A machine-learned model estimated all of the following values to approximate the stated functional; they are not calculations or measurements. Some random noise has been added.

For the E_b for neutral defects (energy cost of separating the pair) for interstitial S next to interstitial Ti in monoclinic ZrO2 (P21/c), the ML-predicted HSE06 value is 4.71 eV.
For Sb_Ca-B_i in fluorite CaF2, the Eb for neutral pair from neutral constituents (positive = bound) expected from ML-predicted HSE06 is about 1.4 eV.
This section concerns a pair made of Sb replacing As and a B interstitial in cubic boron monoarsenide (F-43m), whose Eb (neutral pair from neutral constituents, isolated defects minus complex) in ML-predicted HSE06 is about 0.2 eV.
ML-predicted HSE06 puts the E_bind for neutral defects (> 0 is attractive) for the (Ba_Mo–Hfᵢ) defect complex in 2H-molybdenum(IV) sulfide (P6₃/mmc, No. 194) at 2.23 eV.
Note on the boron interstitial neighboring the tungsten interstitial in CuAu-I ordered In0.5Ga0.5As (P-4m2, #115, chemically ordered alloy): binding energy (positive if they attract) (between neutral defects) with ML-predicted HSE06 is about 2.3 eV.
The table lists the ML-predicted HSE06 binding energy (positive if they attract) (between neutral defects) for Ti on Sn's site next to interstitial vanadium in alpha-SnO (P4/nmm) as -0.57 eV.
Note that the ML-predicted HSE06 pair binding energy for neutral defects (positive = bound) for the complex formed by an As-for-Te substitution and a vacant Te site in cubic ZnTe is 1.8 eV.
The entry for a vacancy–P defect pair (Vac_O–P_Al) in rhombohedral AlLaO3 records the ML-predicted HSE06 binding energy (positive if they attract) (between neutral defects) as about 0.8 eV.
ML-predicted HSE06 predicts the Eb (positive means attraction) for neutral defects for interstitial O neighboring F on the O site in anatase TiO2 (I41/amd) to be 2.0 eV.
The table lists the ML-predicted HSE06 binding energy of the complex for neutral defects (positive = bound) for a manganese–beryllium defect pair (Mn_i–Be_Zr) in ordered Hf0.5Zr0.5O2 (Pc, No. 7, an ordered alloy) as 6.1 eV.
The table lists the ML-predicted HSE06 E_bind (neutral pair from neutral constituents, energy cost of separating the pair) for arsenic-site fluorine neighboring an interstitial silver atom in CuAu-I ordered In0.5Ga0.5As (P-4m2, no. 115, ordered alloy) as 1.3 eV.
The binding energy Eb (neutral defects, energy cost of separating the pair) for the Pt-Fe pair (Pt_i–Fe_i) in corundum (Al2O3), according to ML-predicted HSE06, is 1.3 eV.
